Machine-learning estimates, not calculations

crystal; space group; system; theory; result
monoclinic ZrO2; P21/c; Lu_Zr-Si_Zr complex; ML-predicted HSE06; binding energy (positive if they attract) (between neutral defects) 0.77 eV
β-Ga2O3; -; nearest-neighbor pair of a Mo_Ga substitution and molybdenum replacing a gallium atom; estimated HSE06; binding energy of the complex formed via Mo_Ga(+1) + Mo_Ga(+1) → Mo_Ga–Mo_Ga(+2) -0.3 eV
C; Fd-3m; Be-on-C substitution paired with a single Cu interstitial at nearest-neighbour distance; ML-HSE06; binding energy of the complex formed via Be_C(0) + Cu_i(+1) → Be_C–Cu_i(+1) 2.66 eV
monoclinic HfO2; -; Br replacing an O atom paired with substitutional N on the O sublattice; estimated HSE06; binding energy with pair and constituents neutral 4.11 eV
zinc-blende InP; F-43m; oxygen at a phosphorus site next to the phosphorus vacancy; ML-estimated HSE06; binding energy (attraction positive) for O_P(+1) + v_P(+1) → O_P–v_P(+2) 0.16 eV
3C-SiC; F-43m; Se_C-V_C complex; ML-HSE06; binding energy (positive if they attract) (Se_C(+2) + v_C(0) + e⁻ → Se_C–v_C(+1)) 1.52 eV
rutile SnO2; P42/mnm; Ca on Sn's site next to Hf on Sn's site; ML-HSE06; stabilization energy of the pair in Ca_Sn(+1) + Hf_Sn(0) → Ca_Sn–Hf_Sn(+1) 0.65 eV
alpha-quartz SiO2; -; Te substituting for O next to interstitial N; ML-estimated HSE06; binding energy for Te_O(+2) + N_i(+1) → Te_O–N_i(+3) 0.37 eV
bixbyite Sc2O3; -; P_O-P_Sc complex; surrogate HSE06; binding energy in the neutral charge state 2.84 eV
hexagonal La2O3; P-3m1; complex of Sc on the La sublattice and Zn on the La sublattice at nearest-neighbour separation; surrogate HSE06; defect-pair binding energy for Sc_La(+1) + Zn_La(+1) → Sc_La–Zn_La(+2) 0.49 eV
MgO; Fm-3m; La on Mg's site next to La on Mg's site; ML-HSE06; reaction energy gain for La_Mg(+1) + La_Mg(+1) → La_Mg–La_Mg(+2) -0.45 eV
germanium; -; P in place of one Ge atom next to interstitial C; estimated HSE06; complex binding energy with E_F at the valence band's top 0.4 eV
crystalline InGaZnO4, with Ga and Zn ordered in rows; -; Re on Ga's site next to Si on In's site; ML-predicted HSE06; neutral complex dissociation energy 0.11 eV
HfZrO4; Pc; extra, interstitial H atom beside Si replacing a Zr atom, an ordered alloy; ML-HSE06; association energy for Si_Zr(0) + H_i(-1) → Si_Zr–H_i(-1) 1.36 eV
wurtzite AlN; -; one Re atom in place of a host Al atom with S at a site normally held by N as its nearest neighbour; ML-predicted HSE06; binding energy at E_F = the conduction band's bottom 1.32 eV
c-In2O3; -; nearest-neighbor pair of Y at an In site and I at an O site; estimated HSE06; binding energy in the neutral charge state 0.03 eV
α-quartz GeO2; -; Na_Ge substitution beside substitutional Mo on the Ge sublattice; ML-HSE06; energy released by the reaction Mo_Ge(+2) + Na_Ge(-1) → Mo_Ge–Na_Ge(+1) 2.42 eV
bulk 2H-WSe2; -; oxygen on the selenium site beside a Ga_W substitution; ML-estimated HSE06; binding energy at E_F = the conduction band's bottom 0.21 eV
beta-Si3N4; P63/m; La_Si substitutional defect paired with a vacant N site at nearest-neighbour distance; surrogate HSE06; binding energy (positive if they attract) (between neutral defects) 5 eV
cubic BN; -; Fe interstitial adjacent to a vanadium interstitial; ML-estimated DFT-HSE06; binding energy (positive if they attract) (between neutral defects) 1.85 eV
θ-Al2O3; -; vacancy on the Al site paired with a Be atom at an interstitial site; ML-predicted HSE06; binding energy of the 0 complex 4.34 eV
wurtzite ZnO; -; interstitial C next to interstitial Zn; estimated HSE06; binding energy (positive if they attract) (C_i(+1) + Zn_i(+2) → C_i–Zn_i(+3)) -0.65 eV
tetragonal SrTiO3; -; Y at a site normally held by Ti as a nearest neighbour of a single Cl atom replacing O; ML-HSE06; reaction energy gain for Cl_O(+1) + Y_Ti(-1) + h⁺ → Cl_O–Y_Ti(+1) 0.1 eV
bulk 2H-MoS2; -; O on the S site next to a Na_i interstitial; estimated HSE06; binding energy (positive if they attract) (between neutral defects) 0.1 eV
rhombohedral perovskite LaAlO3; -; Si on Al's site next to interstitial Be; ML-predicted HSE06; binding energy (positive if they attract) (Fermi level at the valence band's top) -0.13 eV
zinc-blende ZnS; -; Ta on the Zn sublattice as a nearest neighbour of Cl at a site normally held by S; ML-estimated HSE06; pair binding energy for a Fermi level at mid-gap -0.42 eV
silicon; -; complex of B at a site normally held by Si and one Nb atom in place of a host Si atom at nearest-neighbour separation; surrogate HSE06; E_B (neutral) 1.52 eV
sinoite (Si2N2O); -; Fe_Si-H_i pair; ML-estimated HSE06; stabilization energy of the pair in Fe_Si(-1) + H_i(+1) → Fe_Si–H_i(0) 1.38 eV
wurtzite BeO; P63mc; Hf in place of one Be atom next to an extra, interstitial F atom; ML-predicted HSE06; neutral complex dissociation energy 6.29 eV
wurtzite GaN; P63mc; Zn on Ga's site next to interstitial vanadium (V, which isn't a vacancy); estimated HSE06 hybrid DFT; binding energy (positive if they attract) (Zn_Ga(-1) + vanadium_i(+2) → Zn_Ga–vanadium_i(+1)) 1.47 eV
SiGe, ordered as zinc blende (the real alloy is random); -; Mg on Si's site next to P on Si's site; surrogate HSE06; binding energy of the neutral pair 1.4 eV
ceria (CeO2); -; single Sn atom replacing Ce directly beside Nb at a site normally held by Ce; surrogate HSE06; binding energy (positive if they attract) (Nb_Ce(0) + Sn_Ce(-1) → Nb_Ce–Sn_Ce(-1)) 0.25 eV